ML-r2SCAN with HSE06 band edges predicts that ZrRuSi on InGaAs2(001) (remark: this method failed a lab check) has an electron barrier of -0.1 eV.

ML-r2SCAN with HSE06 band edges predicts that H-terminated diamond (111) with a Rh<sub>2</sub>Si overlayer (remark: this method failed a lab check) has an electron barrier of 4.8 eV.